Machine-learning estimates, not calculations

| formula | case | method | binding energy (positive if bound) for (Pd(Si)-vanadium(Si))⁰ from Pd(Si)⁰ + vanadium(Si)⁰ [eV] |
|---|---|---|---|
| Si | complex of a substitutional vanadium impurity and a substitutional Pd impurity | estimated HSE06 | 1.08 |